Estimates, from a fitted model

# ML-estimated bulk modulus [GPa]; ML-estimated total thermal conductivity [W/(m K)]; ML-estimated mean atomic volume [Å³]
Cs3 Cu1 Se1 11.7 0.64 44.7
YIr4Ge12 139 4.66 17.64
OSiZr 183 21.5 13.57
hexagonal C2 Mn1 (P6₂22) 136 23.5 9.78
PdP2H18C6F4 9.8 2.01 9.93
Ho₀.₁₃W₀.₈₇ 250 37.7 17.11
Ag3 K3 P2 25.6 1.17 26.5
B2 Na3 P3 28.3 5.4 20.1